Mg1 O4 Tl2 [I4/m] / ML-r²SCANh / optical permittivity ε_opt: 4.79
Al1 H5 Mg1 [P21/c] / ML-r2SCAN meta-GGA / optical permittivity ε_opt: 3.80
aluminium telluride [Cc] / ML-r2SCAN meta-GGA / ε_∞ (r2SCAN): 7.13
Ag2 Ga1 In1 Te4 [I-4] / ML-r2SCAN meta-GGA / ε_∞ (r2SCAN): 9.9
K2 Sn1 Te4 [P21/c] / ML-r2SCAN meta-GGA / ε_∞ (r2SCAN): 6.53
In3 Ir1 Na3 Nd1 O9 [C2/c] / ML-r2SCAN meta-GGA / ε_∞ (r2SCAN): 4.32
Ca2 O12 Sn3 Sr4 [Pm] / ML-r²SCAN0 / optical permittivity ε_opt: 3.38
niobia [I-4] / ML-r2SCAN meta-GGA / ε_∞ (r2SCAN): 5.37
Cd1 S1 Se2 Zn2 [Cmc21] / ML-r2SCAN meta-GGA / ε_∞ (r2SCAN): 6.02
CaNiP2O7 [P21/c] / ML-HSE06 hybrid DFT / optical permittivity ε_opt: 2.78
ThZnAsN [R-3m] / ML-r2SCAN meta-GGA / ε_∞ (r2SCAN): 10.5
H1 O3 Sb1 [Fdd2] / ML-r2SCAN meta-GGA / ε_∞ (r2SCAN): 3.55